Formula; Symmetry; System; Functional; Remark; Result
triclinic C6H4AgN3O3; P-1, #2; -; ML-r²SCAN+rVV10; -; predicted band gap 2.3 eV
AuZn/gallium nitride (10-10) interface; -; -; ML-r²SCAN with HSE06 band edges; this method failed a lab check; n-type Schottky barrier 1.2 eV
tetragonal TaLaN2S; P4mm, #99; -; ML-r²SCAN; -; static relative permittivity 34
hafnium oxide–crystalline CuRh interface; -; -; ML-r²SCAN; a learned potential made the glass; work of adhesion Wad for rigid separation 1.2 J/m^2
monoclinic ThPdYSe4; P2/m, #10; -; ML-HSE06; -; predicted band gap 0.4 eV
ZnCd4Ga4Se4O7; C2/m; -; ML-r²SCAN; without LO-TO splitting; highest-frequency Γ mode without LO–TO splitting 694 cm⁻¹
Hf3Zn2Ga4; C2/m; -; ML-r²SCAN; -; predicted band gap 0.0 eV
orthorhombic CuLiF4; P2_12_12, #18; -; ML-r²SCAN; -; rigidity modulus 27 GPa
cubic Ru2NbSc; Fm-3m, #225; -; ML-r²SCAN; -; plasma frequency ωp 3.0 eV
a-Ge27As16Se57 (at.%); -; -; an ML model of a learned potential; -; density ρ 4.2 g/cm3
potassium cuprate(III) (010)/rhombohedral indium monoselenide (0001); -; -; ML-r²SCAN+rVV10 with HSE06 band edges; -; valence band step from InSe to KCuO2 0.3 eV
monoclinic Ta3InSe9; P2_1/m, #11; -; ML-r²SCAN; -; predicted band gap 0.0 eV
lanthanum borate (101)/Bi2OS2 (001), lattice match 2; -; -; ML-r²SCAN+rVV10 with HSE06 band edges; -; valence band step from Bi2OS2 to LaBO3 -1.7 eV
monoclinic TaAsO4; P2_1/c, #14; (100) surface plane; ML-r²SCAN; -; ionisation energy 7.2 eV
rhombohedral NaTiC2O4; R-3m, #166; (11-26) surface plane; ML-r²SCAN; -; ionisation energy 3.6 eV
monoclinic BaCaSi2O6; P2_1/m, #11; Ca interstitial (Ca_i); ML-HSE06; further charges may be stable; (+/0) charge transition level above the VBM 5.9 eV
amorphous Si42Al31Mg27 oxide; -; -; ML-HSE06; a learned potential made the glass; predicted band gap Eg including band-tail states 5.4 eV
monoclinic MgCuGe2O6; C2/c, #15; -; ML-r²SCAN; -; formation energy -1.8 eV atom⁻¹
triclinic Al2Ga7Mg2; P-1, #2; (001) surface plane; ML-r²SCAN; -; DFT-r2SCAN adsorption energy of atomic oxygen -0.9 eV
ruthenium dioxide (110) on a strontium orthovanadate (0001) substrate; -; -; ML-r²SCAN+rVV10; this method failed a lab check; interfacial work of separation 0.7 J/m^2
a-SiO2/a-HfO2 heterostructure with a ternary oxide interlayer of 50 cation% Rb and 50 cation% Y; -; -; ML-r²SCAN; "a learned potential made the glass; this method failed a lab check; the HfO2 is largely crystalline"; ΔVt -1.26 V
monoclinic Ti5La2Na5B3O20; C2/c, #15; -; ML-HSE06; -; predicted band gap 3.9 eV
rhombohedral In2Sr3O6; R-3c, #167; Sr–In antisite pair, charge: 0; ML-r²SCAN; -; close anti-site pair energy 1.7 eV
cubic perovskite rubidium calcium hydride; -; -; ML-HSE06; -; high-frequency dielectric constant 2.9